Estimated by a model fitted to DFT

Crystal  Space group  System  Method  Remark  Result
4H-SiC  P63mc  substitutional Bi on the C site as a nearest neighbour of one C atom in place of a host Si atom  surrogate HSE06  -  binding energy of the 0 complex 2.13 eV
monoclinic ZrO2  -  N interstitial next to Hf at a site normally held by Zr  surrogate HSE06  shallow levels aren't counted  -1/-2 level, VBM-referenced 3.56 eV
bixbyite In2O3  Ia-3  S on O's site next to Sn on In's site  surrogate HSE06  shallow levels aren't counted  E(+7/+5) − E_VBM 0.49 eV
α-Al2O3  -  P substituting for Al with substitutional Zn on the Al site as its nearest neighbour  ML-HSE06  -  pair binding energy at total charge -3 -0.41 eV
Si  -  vanadium interstitial paired with the Ni interstitial  surrogate HSE06  shallow levels aren't counted  trap depth Ec − Et (0/+) 0.25 eV
ceria (CeO2)  -  B_Ce-Ga_O pair  estimated HSE06  -  association energy for B_Ce(-1) + Ga_O(+3) → B_Ce–Ga_O(+2) 3.18 eV
cubic BN  -  complex of the Si_B substitutional defect and Na at a site normally held by B at nearest-neighbour separation  estimated HSE06  -  reaction energy gain for Na_B(-1) + Si_B(+1) → Na_B–Si_B(0) 1.07 eV
HfO2  P21/c  Fe migration by the interstitial mechanism, monoclinic, charge +1  surrogate HSE06  -  kinetic barrier to long-range diffusion 2.89 eV
wurtzite GaN  -  Ca on Ga's site next to interstitial N  ML-HSE06  -  binding energy (attraction positive) for Ca_Ga(0) + N_i(+2) → Ca_Ga–N_i(+2) 1.92 eV
Si2N2O  -  0 state of C on N moving with a neighbouring V_N, orthorhombic  ML-r2SCAN  -  activation energy for migration 4.6 eV
zinc-blende ZnSe  -  C_int with charge +2  ML-estimated r2SCAN  -  long-range migration barrier 0.89 eV
zinc-blende InP  -  K on the In sublattice in the first coordination shell of Ga on the In sublattice  ML-estimated HSE06  -  stabilization energy of the pair in Ga_In(0) + K_In(0) → Ga_In–K_In(0) 0.39 eV
SiGe, ordered as zinc blende (the real alloy is random)  -  first-neighbour pair formed by the Li-on-Si substitution and a single O interstitial  ML-estimated HSE06  shallow levels aren't counted  -2/-3 ionization level above the VBM 1.06 eV
CuAu-type InGaAs2  -  first-neighbour pair formed by one Ba atom in place of a host Ga atom and Sn substituting for Ga, an ordered alloy  estimated HSE06  -  binding energy when E_F lies at the conduction band's bottom 0.23 eV
alpha-quartz SiO2  P3221  complex of a C_Si substitution and substitutional Lu on the Si sublattice  ML-estimated HSE06  -  defect-pair binding energy for C_Si(+1) + Lu_Si(0) → C_Si–Lu_Si(+1) 1.65 eV
bulk 2H-MoS2  -  P on Mo's site next to Zr on Mo's site  ML-HSE06  -  binding energy (positive if they attract) (P_Mo(-1) + Zr_Mo(-2) → P_Mo–Zr_Mo(-3)) -0.53 eV
diamond (C)  -  B_C-Fe_i complex  ML-predicted HSE06  -  binding energy for B_C(-1) + Fe_i(0) → B_C–Fe_i(-1) 0.36 eV
TaC  Fm-3m  Cl hopping via vacancies, rock-salt, on C's site, paired with a vacancy of C  estimated r2SCAN  -  energy barrier for diffusion (excluding formation) 3.28 eV
quartz-type GeO2  -  single La atom replacing Ge with the Cl-on-O substitution as its nearest neighbour  ML-estimated HSE06  -  binding energy with the Fermi level at the host's own trapped hole's level 0.28 eV
wurtzite ZnO  P63mc  Mg substituting for Zn beside Ge replacing a Zn atom  ML-HSE06  -  binding energy (positive if they attract) (Fermi level at the valence band's top) 0 eV
periclase (MgO)  -  Cl_O substitutional defect with the Al_Mg substitutional defect as its nearest neighbour  ML-predicted HSE06  -  pair binding energy at total charge +1 0.02 eV
ZnS  F-43m  Zn-site Hf with an adjacent Zn vacancy [0], zinc-blende  ML-estimated r2SCAN  -  long-range migration barrier 1.58 eV
HfSiO4  I41/amd  iron in place of one silicon atom paired with substitutional phosphorus on the hafnium sublattice  ML-predicted HSE06  -  fixed-charge binding energy (q = +2) 0.3 eV
hexagonal La2O3  -  interstitial N atom directly beside the Hf-on-La substitution  ML-predicted HSE06  -  binding energy with the Fermi level at mid-gap 0.68 eV